Machine-learning estimates, not calculations

Formula & Method & Remark & Separation work [J m⁻²] \\
\hline
Hf(10-10)/MgH2(110) junction & ML-predicted r2SCAN+rVV10 & this method failed a lab check: work of separation & 2.42 \\
TiSe2(0001)/NiF2(100) junction & ML-predicted r2SCAN+rVV10 & this method failed a lab check: work of separation & 0.3 \\
OsSb2(010)/rhombohedral GeTe(11-20) junction & ML-predicted r2SCAN+rVV10 & - & 0.96 \\
Pt2Ge3(100)/LaYO3(001) junction & ML-predicted r2SCAN+rVV10 & this method failed a lab check: work of separation & 1.54 \\
ZnCN2(110)/Y3TaO7(110) junction & ML-predicted r2SCAN+rVV10 & - & 1.05 \\
TmAu(110)/Zr2InN(0001) junction & ML-predicted r2SCAN+rVV10 & - & 2.95 \\
TaB2(10-12)/RuTe2(110) junction & ML-predicted r2SCAN+rVV10 & this method failed a lab check: work of separation & 2.73 \\
Fm-3m Ag(110) on Immm RbO(013) & ML-predicted r2SCAN+rVV10 & this method failed a lab check: work of separation & 0.38 \\
ZnSnAs2(110)/KPrS2(10-14) junction & ML-predicted r2SCAN+rVV10 & - & 0.51 \\
Fm-3m Ir(110) on Fm-3m YH2(111) & ML-predicted r2SCAN+rVV10 & - & 3.6 \\
Fm-3m Cu(110) on F-43m LiZnP(110) & ML-predicted r2SCAN+rVV10 & this method failed a lab check: work of separation & 1.71 \\
Cmcm Pd3Te2(010) on P6/mmm ScB2(0001) & ML-predicted r2SCAN+rVV10 & - & 3.3 \\